Sn(100) coating on β-silicon nitride-structured Si3N4(10−10)
functional: ML-r2SCAN+rVV10 with HSE06 band edges
electron barrier: 3.48 eV

Sn(100) coating on LiTaO3(10−10)
functional: ML-r2SCAN+rVV10 with HSE06 band edges
electron barrier: 1.10 eV

Cd(0001) coating on Mg-terminated KMgF3(001)
functional: ML-r2SCAN+rVV10 with HSE06 band edges
electron barrier: 4.33 eV

Re(0001) coating on MgGa2O4(001)
functional: ML-r2SCAN+rVV10 with HSE06 band edges
electron barrier: 1.51 eV

NiAl(110) on InTaO4(010) (wolframite structure)
functional: ML-r2SCAN+rVV10 with HSE06 band edges
electron barrier: 1.46 eV

TiAl(101) on Li-ended LiAlO2(101) (γ-LiAlO2 structure)
functional: ML-r2SCAN+rVV10 with HSE06 band edges
electron barrier: 1.84 eV

Ru(0001) coating on Sn-terminated CaSnO3(010)
functional: ML-r2SCAN+rVV10 with HSE06 band edges
electron barrier: 1.43 eV

Co(0001) coating on NaCl(110)
functional: ML-r2SCAN+rVV10 with HSE06 band edges
electron barrier: 2.52 eV

Pd(111) coating on LaInO3(100)
functional: ML-r2SCAN+rVV10 with HSE06 band edges
electron barrier: 2.06 eV

K(110) on PbF2(111) (fluorite structure)
functional: ML-r2SCAN+rVV10 with HSE06 band edges
electron barrier: 0.90 eV

Pd(111) coating on WO3(001)
functional: ML-r2SCAN+rVV10 with HSE06 band edges
electron barrier: 0.35 eV

Rh(001) coating on AlN(10−10)
functional: ML-r2SCAN+rVV10 with HSE06 band edges
electron barrier: 3.44 eV